Surrogate-model predictions

Calculations on As-vacancy-assisted migration of As-site C in zinc-blende aluminum arsenide (No. 216) (charge state +2) with ML-predicted r2SCAN yield a migration barrier of 2.37 eV.